Estimated by a model fitted to DFT

estimated HSE06 gives arsenic replacing a gallium atom next to lithium substituting for gallium in wurtzite GaN a neutral-state association energy of 5.38 eV.

estimated HSE06 gives the Ga-on-Ge substitution paired with a single Ca atom replacing Ge at nearest-neighbour distance in rutile GeO2 (P42/mnm) a binding energy (positive if they attract) (Ca_Ge(+1) + Ga_Ge(0) → Ca_Ge–Ga_Ge(+1)) of 0.98 eV.